Values estimated by a neural network for real and hypothetical materials.

MgAg₆Zn₅ (Immm), Ag–Mg antisite pair, charge: 0
functional: ML-r2SCAN
formation energy of a close antisite pair: -0.01 eV

Ta3In2GaRu4 (R-3m), Ta and Ga on each other's sites, charge: 0
functional: ML-r2SCAN
formation energy of a close antisite pair: 0.21 eV

CrV2O4 (I41/a), V and Cr on each other's sites, charge: 0
functional: ML-r2SCAN+U
formation energy of a close antisite pair: 0.62 eV

YbCo₃ (R3̄m), Yb–Co antisite pair, charge: 0
functional: ML-r2SCAN
formation energy of a close antisite pair: 2.01 eV

MgZr₂Cu (P4/mmm), Mg–Cu antisite pair, charge: 0
functional: ML-r2SCAN
formation energy of a close antisite pair: 0.51 eV

ZrPdGa (P6̄2c), Ga–Pd antisite pair, charge: 0
functional: ML-r2SCAN
formation energy of a close antisite pair: 0.87 eV

ZrTiMn₄ (F4̄3m), Mn–Ti antisite pair, charge: 0
functional: ML-r2SCAN
formation energy of a close antisite pair: 0.81 eV

Si₃O₃N₂ (Cmcm), N–O antisite pair, charge: 0
functional: ML-r2SCAN
formation energy of a close antisite pair: 0.69 eV

Sc₃Nb (I4̄), Nb–Sc antisite pair, charge: 0
functional: ML-r2SCAN
formation energy of a close antisite pair: 0.67 eV

Mg2Nb2O7 (C2/c), Nb and Mg on each other's sites, charge: 0
functional: ML-r2SCAN
formation energy of a close antisite pair: 2.66 eV

SrMgAu₂Sn (I4̄m2), Sr–Au antisite pair, charge: 0
functional: ML-r2SCAN
formation energy of a close antisite pair: 2.68 eV

Sc₁₂Ni₆Ag (Im3̄), Ag–Ni antisite pair, charge: 0
functional: ML-r2SCAN
formation energy of a close antisite pair: 0.49 eV

ScCu₄Sn (F4̄3m), Sn–Cu antisite pair, charge: 0
functional: ML-r2SCAN
formation energy of a close antisite pair: 1.20 eV

CaSi₇GeAs₇P (R3), As–Ge antisite pair, charge: 0
functional: ML-r2SCAN
formation energy of a close antisite pair: 0.65 eV

In₄Sn₃ (P2₁/m), In–Sn antisite pair, charge: 0
functional: ML-r2SCAN
formation energy of a close antisite pair: 0.01 eV

TiV₄B₂P₂ (Cmce), P–B antisite pair, charge: 0
functional: ML-r2SCAN+rVV10
formation energy of a close antisite pair: 2.29 eV

ScVO₄ (C2/m), Sc–V antisite pair, charge: 0
functional: ML-r2SCAN
formation energy of a close antisite pair: 2.25 eV

Nb₃Al₂ (P4/mbm), Nb–Al antisite pair, charge: 0
functional: ML-r2SCAN
formation energy of a close antisite pair: 2.76 eV

NaGd₄S₅ (Immm), Na–Gd antisite pair, charge: 0
functional: ML-r2SCAN
formation energy of a close antisite pair: 0.18 eV

Be₄InRhO₇ (P6₃/mmc), Rh–Be antisite pair, charge: 0
functional: ML-r2SCAN
formation energy of a close antisite pair: 1.97 eV

TlInP₂Se₆ (P1̄), In–Tl antisite pair, charge: 0
functional: ML-r2SCAN+rVV10
formation energy of a close antisite pair: 1.58 eV

BaZn(SO3)2 (P21/c), Ba and Zn on each other's sites, charge: 0
functional: ML-r2SCAN
formation energy of a close antisite pair: 2.67 eV

Ba4Co2C (Fd-3m), Co and Ba on each other's sites, charge: 0
functional: ML-r2SCAN
formation energy of a close antisite pair: 3.56 eV

In₃AlAs₄ (P4̄3m), Al–In antisite pair, charge: 0
functional: ML-r2SCAN
formation energy of a close antisite pair: -0.07 eV

La₄GeN₃ (Pm3̄m), Ge–N antisite pair, charge: 0
functional: ML-r2SCAN
formation energy of a close antisite pair: 2.62 eV

Sr₂Ir₂GaSi (P4mm), Si–Sr antisite pair, charge: 0
functional: ML-r2SCAN
formation energy of a close antisite pair: 4.09 eV

BaMnSbF (P4/nmm), Mn–Sb antisite pair, charge: 0
functional: ML-r2SCAN
formation energy of a close antisite pair: 5.20 eV

Sc5Ir6In (Immm), Sc and Ir on each other's sites, charge: 0
functional: ML-r2SCAN
formation energy of a close antisite pair: 2.90 eV

CaCu₄Mg₈ (I4/mmm), Mg–Cu antisite pair, charge: 0
functional: ML-r2SCAN
formation energy of a close antisite pair: 0.48 eV

ScAl₇N₈ (Cm), Al–Sc antisite pair, charge: 0
functional: ML-r2SCAN
formation energy of a close antisite pair: -0.69 eV

Mg₂Y (P6₃/mmc), Y–Mg antisite pair, charge: 0
functional: ML-r2SCAN
formation energy of a close antisite pair: 0.81 eV

MgSn₄IrPt₂ (R3m), Mg–Pt antisite pair, charge: 0
functional: ML-r2SCAN
formation energy of a close antisite pair: 1.35 eV